Estimated by a model fitted to DFT

| formula | functional | remark | W$_{sep}$ [J m⁻²] |
|---|---|---|---|
| hexagonal holmium (10-10)/Cu3Au-type NbIr$_{3}$ (100) | ML-r2SCAN+rVV10 | - | 5 |
| fluorite-type dysprosium dihydride (111)/trigonal thulium oxysulfide (0001) | ML-r2SCAN+rVV10 | this method failed a lab check: work of separation | 2.4 |
| Fd-3m SrPd2(111) on Pm-3m Sc3InN(111) | ML-r2SCAN+rVV10 | - | 2.3 |
| calcium molybdate (112)/palladium (111) interface | ML-r2SCAN+rVV10 | this method failed a lab check: a work of adhesion's change between two substrates | 0.8 |
| hexagonal magnesium diboride (10-11)/MoSi2-type OsAl$_{2}$ (001) | ML-r2SCAN+rVV10 | this method failed a lab check: work of separation | 2.3 |
| tetragonal dimolybdenum nitride (001)/cubic lithium iodide (111) | ML-r2SCAN+rVV10 | this method failed a lab check: work of separation | 0.6 |
| rutile-type iridium oxide (101)/hexagonal La$_{10}$Si$_{8}$O$_{3}$ (10-10) | ML-r2SCAN+rVV10 | - | 3.6 |
| hexagonal Nb$_{3}$Se$_{4}$ (10-10)/orthorhombic FeAl$_{6}$ (100) | ML-r2SCAN+rVV10 | - | 1.5 |
| body-centered cubic niobium (110)/orthorhombic lanthanum indate (100) | ML-r2SCAN+rVV10 | this method failed a lab check: work of separation | 3.1 |
| face-centered cubic platinum (111)/tetragonal ditantalum silicide (101) | ML-r2SCAN+rVV10 | - | 5.6 |
| orthorhombic lanthanum yttrium oxide (001)/monoclinic arsenic triselenide (010) | ML-r2SCAN+rVV10 | - | 0.6 |
| titanium disilicide (010) (Cmcm)/B2 PrHg (111) | ML-r2SCAN+rVV10 | - | 2.4 |